Estimates, from a fitted model

# ML-estimated highest optical mode frequency [cm⁻¹]; ML-estimated heat of formation [eV/atom]; ML-estimated Debye temperature [kelvins]
B4Ga3O12Tb = 1346 -2.72 589
Rb$_2$KIn$_{0.94}$Ce$_{0.06}$F$_6$ = 500 -3.02 257
FeRbPHO$_5$ = 2213 -2.08 400
Ir6In32O21 [P31m] = 508 -1.15 254
tetragonal Ce$_{0.75}$Pr$_{0.25}$Zn$_{0.8}$Sb$_2$ [#129] = 192 -0.83 223
SnK$_2$F$_6$ = 576 -2.98 257
Rb2GeCl6 = 343 -1.66 166
InAs$_{0.98}$Sb$_{0.02}$ = 219 -0.29 244
Cu$_{1.18}$Mn$_{0.7636}$Cd$_{0.0664}$As$_{0.99}$ = 236 -0.18 249
Ge$_{31}$Cr$_{17}$ = 261 -0.05 435
LaAl3Br4O12 = 867 -1.60 324
Nb$_2$Ba$_4$S$_9$ = 448 -1.82 218
SnLiN = 615 -0.33 341
TaCrS$_4$ = 406 -1.04 273
PtSnCl$_4$ = 375 -0.90 143
La0.4012Al0.004Zn0.982Cr1.6048O4 = 694 -2.48 541
Ba$_2$YbTa$_{0.7}$Nb$_{0.3}$Ce$_{0.018}$O$_{6.036}$ = 770 -3.51 385
Hg$_3$CdGeS$_6$ = 398 -0.38 180
CuS$_2$Cl = 429 -0.35 231
ErGeO3 = 768 -2.96 406